Surrogate-model predictions

## orthorhombic Pt3Ge2(100)/rhombohedral RbLuO2(10-14) interface
estimated r2SCAN+rVV10 results
remark: this method failed a lab check: work of separation
work of separation: 1.45 J/m²

## ε-GaSe(0001)/cubic AgCl(100) interface
estimated r2SCAN+rVV10 results
work of separation: 0.35 J/m²

## P63/mmc SrIn2P2(0001) on P42/nmc HfO2(101)
estimated r2SCAN+rVV10 results
work of separation: 1.14 J/m²

## Cd(0001)/Li2O(110)
estimated r2SCAN+rVV10 results
remark: this method failed a lab check: a work of adhesion's change between two substrates
work of separation: 0.74 J/m²

## hcp Tl(0001)/cubic InSb(110) interface
estimated r2SCAN+rVV10 results
remark: this method failed a lab check: work of separation
work of separation: 0.61 J/m²

## cubic Nb3Sn(111)/hexagonal La(0001) interface
estimated r2SCAN+rVV10 results
work of separation: 2.7 J/m²

## tetragonal Ti2N(110)/rhombohedral ZnSnO3(11-20) interface
estimated r2SCAN+rVV10 results
remark: this method failed a lab check: work of separation
work of separation: 4.34 J/m²

## CsCl-type LiTl(100)/cubic HfN(100) interface
estimated r2SCAN+rVV10 results
work of separation: 1.31 J/m²

## trigonal Ti6O(0001)/pyrite-type PtAs2(100) interface
estimated r2SCAN+rVV10 results
remark: this method failed a lab check: work of separation
work of separation: 3.7 J/m²

## tetragonal PdHg(101)/D03 Fe3Al(100) interface
estimated r2SCAN+rVV10 results
work of separation: 2.65 J/m²

## Fm-3m Ag(100) on C2/c BiO2(111)
estimated r2SCAN+rVV10 results
remark: this method failed a lab check: work of separation
work of separation: 1.86 J/m²

## trigonal Sm2O2Se(01-11)/rhombohedral NaTmS2(10-14) interface
estimated r2SCAN+rVV10 results
work of separation: 1.01 J/m²